# Values estimated by a neural network

ML-r2SCAN meta-GGA run on YNi/CdS (0001) metal-semiconductor junction finished: interface energy = -2.25 J/m²
ML-r2SCAN meta-GGA run on Ni2Si/AlSb (001) metal-semiconductor junction finished: interface energy = 1.16 J/m²
ML-r2SCAN meta-GGA run on AuSb2/SiGe (110) metal-semiconductor junction finished: interface energy = 0.69 J/m²
ML-r2SCAN meta-GGA run on SrVO3 on β-Ga2O3(001) finished: interface energy = 0.58 J/m²
ML-r2SCAN meta-GGA run on Ni3Ge/O-terminated diamond (001) metal-semiconductor junction finished: interface energy = -0.80 J/m²
ML-r2SCAN meta-GGA run on HfMo2/InAs (110) metal-semiconductor junction finished: interface energy = 0.45 J/m²
ML-r2SCAN meta-GGA run on PdGa5 on AlP(001) finished: interface energy = 0.62 J/m²
ML-r2SCAN meta-GGA run on NiGe/GaN (10-10) metal-semiconductor junction finished: interface energy = 1.71 J/m²
ML-r2SCAN meta-GGA run on HfN/SiGe (001) metal-semiconductor junction finished: interface energy = 1.30 J/m²
ML-r2SCAN meta-GGA run on TiTe/N-terminated diamond (001) metal-semiconductor junction finished: interface energy = 1.59 J/m²
ML-r2SCAN meta-GGA run on ScZn12 on H-terminated diamond(001) finished: interface energy = 1.20 J/m²
ML-r2SCAN meta-GGA run on Hf2Pd/diamond (001) metal-semiconductor junction finished: interface energy = 2.76 J/m²
ML-r2SCAN meta-GGA run on Nb/CdS (0001) metal-semiconductor junction finished: interface energy = -0.59 J/m²
ML-r2SCAN meta-GGA run on TiN/CdS (0001) metal-semiconductor junction finished: interface energy = 0.86 J/m²
ML-r2SCAN meta-GGA run on GdB2 on In2AsP(001) finished: interface energy = -0.23 J/m²
ML-r2SCAN meta-GGA run on Ni2In3 on InAlAs2(110) finished: interface energy = 0.89 J/m²
ML-r2SCAN meta-GGA run on Nb3Ir/In2AsP (001) metal-semiconductor junction finished: interface energy = 0.49 J/m²
ML-r2SCAN meta-GGA run on Lu/CdTe (001) metal-semiconductor junction finished: interface energy = -1.42 J/m²
ML-r2SCAN meta-GGA run on SrGe/InAs (001) metal-semiconductor junction finished: interface energy = -0.50 J/m²
ML-r2SCAN meta-GGA run on VZn3/BeTe (110) metal-semiconductor junction finished: interface energy = 0.93 J/m²
ML-r2SCAN meta-GGA run on Pt2Si/GaSb (001) metal-semiconductor junction finished: interface energy = 0.51 J/m²
ML-r2SCAN meta-GGA run on Pt3In on ZnO(0001) finished: interface energy = 0.96 J/m²
ML-r2SCAN meta-GGA run on TiNi2Ga/ZnTe (001) metal-semiconductor junction finished: interface energy = 0.82 J/m²
ML-r2SCAN meta-GGA run on PdIn on Si(001) finished: interface energy = 0.67 J/m²